The (11-1) surface of Ca2SiC6S4N8 (C2/c) was studied in ML-DFT-r2SCAN, where its predicted band gap at the surface equals 3.64 eV.

Within ML-r2SCAN+rVV10, the (20-21) surface of RbKSc2S4 (P-6m2) is found to have a predicted band gap at the surface of 2.05 eV.

AgPdPF₆(100) (No. 102) was studied in ML-DFT-r2SCAN, where its predicted band gap at the surface equals 0.69 eV.

RaTeS₃(001) (No. 62) was studied in ML-r2SCAN+rVV10, where its predicted band gap at the surface equals 2.20 eV.

Within ML-DFT-r2SCAN, Sr₂Mg₃W₅O₂₀(100) (No. 62) is found to have a predicted band gap at the surface of 4.00 eV.

Within ML-r2SCAN+rVV10, SrS₃(100) (No. 113) is found to have a predicted band gap at the surface of 1.52 eV.

Within ML-DFT-r2SCAN, InBaF₄(001) (No. 4) is found to have a predicted band gap at the surface of 2.84 eV.

Within ML-DFT-r2SCAN, CaSb₂O₆(110) (No. 136) is found to have a predicted band gap at the surface of 0.97 eV.

BaCu₂SnTe₄(100) (No. 40) was studied in ML-r2SCAN+rVV10, where its predicted band gap at the surface equals 0.41 eV.

Within ML-r2SCAN+rVV10, TlGaAt₄(100) (No. 14) is found to have a predicted band gap at the surface of 2.16 eV.

Within ML-r2SCAN+rVV10, ScSiTeSe₂(111) (No. 2) is found to have a predicted band gap at the surface of 1.02 eV.

Within ML-DFT-r2SCAN, SrSb₇(001) (No. 14) is found to have a predicted band gap at the surface of 0.36 eV.

The (1-20) surface of C18H20PdN4O6 (P-1) was studied in ML-r2SCAN+rVV10, where its predicted band gap at the surface equals 2.23 eV.

Within ML-r2SCAN+rVV10, the (001) surface of NaNH2 (P21/m) is found to have a predicted band gap at the surface of 2.54 eV.

Within ML-DFT-r2SCAN, K₂TeO₄(010) (No. 62) is found to have a predicted band gap at the surface of 3.20 eV.

The (310) surface of BaCd2O3 (Cmc21) was studied in ML-DFT-r2SCAN, where its predicted band gap at the surface equals 1.13 eV.